CaPd₆Bi₄ [P6̄m2, No. 187]
functional: ML-DFT (r2SCAN)
Debye temperature: 147 K

La₁₄Bi₂As₉Pt₆ [P1̄, No. 2]
functional: ML-DFT (r2SCAN)
Debye temperature: 220 K

ordered Sn₀.₁₂₅Ge₀.₈₇₅Cl₂ [R3̄c, No. 167]
functional: ML-r²SCAN+rVV10
Debye temperature: 173 K

Ca₂Ni₄GeP₃ [P4mm, No. 99]
functional: ML-DFT (r2SCAN)
Debye temperature: 480 K